At the ML-r²SCAN+rVV10 level, CsDyTe3Zn (Cmcm) shows a K0 of 23 GPa.
According to ML-r²SCAN+rVV10, ordered PtS0.5Se1.5 (Pmn2_1) has a K0 of 48 GPa.
According to ML-DFT (r2SCAN), As4PdRh3Y2 (P-4m2) has a K0 of 143 GPa.
According to ML-DFT (r2SCAN), Ca2Mn6NbPt4Zr (P-6m2) has a K0 of 97 GPa.
According to ML-DFT (r2SCAN), thorium monoxide (ThO) (Fm-3m) has a K0 of 176 GPa.
According to ML-DFT (r2SCAN), Ca3Sn4Pt4 (Immm) has a K0 of 87 GPa.
According to ML-DFT (r2SCAN), K2Co2O3 (C2/m) has a K0 of 48 GPa.
At the ML-r²SCAN+rVV10 level, C2GdKO6 (P3m1) shows a K0 of 55 GPa.